# Values estimated by a neural network for possibly hypothetical materials

ML-HSE06 predicts that O on P's site in Sr3Ga2P4 (space group C2/c) (remark: further charges may be stable) has a transition level above valence band (+1/0) of 1.06 eV.
ML-r²SCAN with HSE06 band edges gives interstitial H in TiO2 (space group I41/amd) (remark: further charges may be stable) a transition level above valence band (+1/0) of 3.66 eV.